Estimated by a model fitted to DFT

Q: What does estimated r2SCAN+rVV10 give for Pnma Co2Si(100) on R-3m HgIn(01-12)?
A: The interfacial work of separation is 2.66 J/m².

Task: estimate the estimated r2SCAN+rVV10 result for rhombohedral RbSmO<sub>2</sub>(10-14) on cubic LiBr(110).
Answer: interfacial work of separation 0.59 J/m²

Task: estimate the estimated r2SCAN+rVV10 result for β-Mo<sub>2</sub>N(001) on tetragonal ZnGa<sub>2</sub>Te<sub>4</sub>(100) (remark: this method failed a lab check: work of separation).
Answer: interfacial work of separation 1.58 J/m²

Task: estimate the estimated r2SCAN+rVV10 result for Al(111) on WO<sub>3</sub>(001) (monoclinic tungsten trioxide structure) (remark: this method failed a lab check: a work of adhesion's change between two substrates).
Answer: interfacial work of separation 1.42 J/m²

Task: estimate the estimated r2SCAN+rVV10 result for Sb(0001) on IrO<sub>2</sub>(101) (rutile structure) (remark: this method has passed no lab check, and failed one on pairs that react).
Answer: interfacial work of separation 1.05 J/m²

Q: What does estimated r2SCAN+rVV10 give for Pnma IrGe(101) on P63mc InN(10-10) (remark: this method failed a lab check: work of separation)?
A: The interfacial work of separation is 2.12 J/m².

Q: What does estimated r2SCAN+rVV10 give for tetragonal SnO(001) on cubic NaBr(100)?
A: The interfacial work of separation is 0.2 J/m².

Task: estimate the estimated r2SCAN+rVV10 result for hexagonal TiSe(10-10) on cubic YZn(110).
Answer: interfacial work of separation 1.6 J/m²

Task: estimate the estimated r2SCAN+rVV10 result for C49 ZrSi<sub>2</sub>(001) on perovskite GdGaO<sub>3</sub>(001) (remark: this method failed a lab check: work of separation).
Answer: interfacial work of separation 1.54 J/m²

Q: What does estimated r2SCAN+rVV10 give for bcc W(110) on hexagonal Hf<sub>5</sub>Si<sub>3</sub>(10-11)?
A: The interfacial work of separation is 4.33 J/m².

Q: What does estimated r2SCAN+rVV10 give for L12 Ni<sub>3</sub>Si(111) on tetragonal LiOH(001) (remark: this method failed a lab check: work of separation)?
A: The interfacial work of separation is 0.36 J/m².

Q: What does estimated r2SCAN+rVV10 give for Fm-3m Al(111) on Pn-3m Ag2O(100) (remark: this method failed a lab check: work of separation)?
A: The interfacial work of separation is 2.96 J/m².

Q: What does estimated r2SCAN+rVV10 give for α-Ti<sub>3</sub>AlC<sub>2</sub>(0001) on cubic Nb<sub>3</sub>Sn(110)?
A: The interfacial work of separation is 3.8 J/m².

Task: estimate the estimated r2SCAN+rVV10 result for P6/mmm YSi2(10-10) on Fm-3m NdTe(100).
Answer: interfacial work of separation 1.14 J/m²

Task: estimate the estimated r2SCAN+rVV10 result for P63/mmc Co(0001) on I4/mcm Fe2B(001).
Answer: interfacial work of separation 5.01 J/m²

Task: estimate the estimated r2SCAN+rVV10 result for hexagonal NbAu<sub>2</sub>(10-11) on B2 TbMg(100).
Answer: interfacial work of separation 3.28 J/m²